Mg4SiN4 in Pc, no. 7, neutral v_{N}, nitrogen chemical potential at its upper limit by ML-r²SCAN => formation energy 4.2 eV
Na2NiPb3O8 in P4332, neutral O vacancy, O-rich by ML-r²SCAN => formation energy 2.0 eV
Zr3ScV6N6 in C2, no. 5, neutral Va_{Zr}, zirconium chemical potential at its upper limit by ML-r²SCAN => formation energy 4.2 eV
MgZnAg3Cl3F4 in R-3, no. 148, neutral v_{Ag}, silver chemical potential at its upper limit by ML-r²SCAN => formation energy 1.0 eV
CoIr3 in Pm-3m, neutral Co vacancy, Co-rich by ML-r²SCAN => formation energy 1.9 eV
Zr2GaTe in P63/mmc, neutral Ga vacancy, Ga-rich by ML-r²SCAN => formation energy 2.8 eV
Nb2Ru3Al in Cmmm, no. 65, neutral v_{Al}, aluminum chemical potential at its upper limit by ML-r²SCAN => formation energy 2.6 eV
Ag2Ga2TeS3 in C2, no. 5, neutral v_{S}, sulfur chemical potential at its upper limit by ML-HSE => formation energy 2.3 eV
magnesium aluminum oxide in P63, no. 173, neutral v_{Al}, aluminum chemical potential at its upper limit by ML-r²SCAN => formation energy 12.9 eV
Sr10Zn2Cu15Pd9 in Fddd, no. 70, neutral v_{Zn}, zinc chemical potential at its upper limit by ML-r²SCAN => formation energy 1.2 eV
La2Sc2Pt2O in I4/mmm, no. 139, neutral v_{O}, oxygen chemical potential at its upper limit by ML-r²SCAN => formation energy 6.5 eV
LiCu2SbS4 in I-4, no. 82, neutral v_{S}, sulfur chemical potential at its upper limit by ML-r²SCAN => formation energy 1.2 eV
Al3Zn3FeNi2O5 in Cmcm, no. 63, neutral v_{O}, oxygen chemical potential at its upper limit by ML-r²SCAN => formation energy 5.1 eV
VPo3Se9S3 in P42/mmc, no. 131, neutral Va_{Se}, selenium chemical potential at its upper limit by ML-HSE06+D3 => formation energy 0.7 eV
Ba2LaAg5O6 in C2/m, no. 12, neutral v_{O}, oxygen chemical potential at its upper limit by ML-r2SCAN+rVV10 => formation energy 2.5 eV
TiZrC2 in R-3m, neutral C vacancy, C-rich by ML-r²SCAN => formation energy 0.7 eV